Estimates, from a fitted model

For each compound: ML-estimated elastic constant C11 [GPa]; ML-estimated bulk modulus K [GPa]; ML-estimated enthalpy of formation ΔH_f [eV/atom]
Mn-In-Co compound MnInCo 155 100 -0.06
Mn-Sn compound Mn1.9Sn2.1 105 61 -0.09
Ag0.15Li0.85I (silver lithium iodide) 24.0 17 -1.25
Zn0.74Fe0.18Mg0.08Al1.95S0.05O4 281 210 -3.03
Mn3B2(SiO4)3 263 140 -2.76
Si3Se12P4 42.6 19 -0.31
AgCl0.92Br0.08 60 43 -0.64
CsYbO2 (R-3m) 154 80 -2.93
Rb3La2F9 75 39 -3.83
Fe3Sb7 (iron antimonide) 188 90 -0.08
Cu-Au compound Cu0.99Au0.01 170 140 -0.01
Dy2Zn10Si3Ag3 158 90 -0.32
Mo3N4 (molybdenum nitride) 495 310 -0.44
CsI0.94Br0.06 26.0 13 -1.83
TiB12 (titanium boride) 446 230 -0.23
ZnSi0.06P1.94 106 68 -0.37
Ni-Co compound Ni0.92Co0.08 281 190 -0.02
Fe2.925Ca0.081Mg0.069Al1.9V2.55P0.45O12 (Ia-3d) 281 160 -2.49
Si(SeO4)2 110 43 -1.24
LuFe2NbSi2 (lutetium iron niobium silicide) 264 160 -0.62
Hf-Dy compound Hf0.92Dy0.08 (P6/mmm) 170 100 -0.09
ZrF2 (zirconium fluoride) 189 80 -3.28